According to ML-HSE06 hybrid DFT, a carbon substitutional on oxygen in lanthanum rhodium oxide (LaRhO3) in Pnma (remark: further charges may be stable) has a (0/-1) thermodynamic transition level above the valence band edge of 1.54 eV.
According to ML-r2SCAN+rVV10 with HSE06 band edges, a sulfur antisite on the aluminum site in ZnAlAsS in Cc (remark: further charges may be stable) has a (0/-1) thermodynamic transition level above the valence band edge of 1.17 eV.